Estimates, from a fitted model

# ML-estimated lattice component of the thermal conductivity [W/mK]; ML-estimated Young's modulus E [GPa]; ML-estimated average atomic volume [Å³]; ML-estimated highest phonon frequency [cm⁻¹]
CuZn4Sn [F-43m] is 1.83, 100, 16.30, 221
SiGeS3 is 3.30, 34, 23.2, 580
Ba2GaNi2 is 1.69, 39, 26.4, 251
YbEuSn [F-43m] is 1.89, 58, 32.9, 133
LiAs2Fe2 is 4.11, 69, 15.20, 328
LaMg3As3 is 3.51, 90, 24.3, 291
Gd4Pd1.41Mg0.59 is 1.53, 49, 27.2, 167
Na3Eu2NiSb3 is 1.09, 45, 28.1, 210
Ag3SnGe7 is 1.31, 74, 20.3, 224
Ce0.89Fe3.94Ru0.06Sb12.02 is 1.52, 140, 22.2, 261
ordered GeTe0.5S0.5 [R3m] is 1.19, 38, 24.0, 271
Nb0.6S0.2CoSb is 3.65, 190, 17.61, 355
Ag2Pd [P2_1/c] is 3.50, 110, 16.12, 185
P6PdRu is 14.1, 200, 16.08, 491
Mn21Eu4Sb18 is 1.96, 78, 22.4, 221
Tl2GaAsSe4 is 0.394, 25, 27.8, 295
Ca3.7La0.3Bi3 is 0.97, 54, 32.1, 194
Sr0.92Fe4P0.9632Sb11.0768 is 1.74, 130, 22.0, 296
Bi2Cu0.01S2.25Se0.75 is 0.93, 48, 26.0, 273
RuGe0.06Sb2Te0.94 is 1.51, 100, 24.1, 233
GaP2 is 9.7, 120, 18.94, 443
Cu2Al0.28Ge0.72S3 is 3.76, 90, 18.42, 463
Ce0.94Ru4Sb11.5968Si0.4832 is 1.71, 140, 23.0, 289
Ca2.53Ho1.47Bi3 is 1.80, 65, 30.9, 185
Ba3ScRhSiO4 is 1.95, 110, 19.07, 708
DyScAs is 6.0, 130, 22.4, 246
GeBi3InTe7 is 0.454, 46, 31.7, 158
Be4P3 is 18.9, 180, 12.94, 658
Be2EuP2 is 10.9, 140, 17.01, 529
BaCuTe3As is 0.63, 39, 30.6, 210
Co0.25Cr0.75SbTa0.81 is 3.32, 170, 18.33, 298
Ba5Ga2As6 is 0.97, 58, 31.0, 233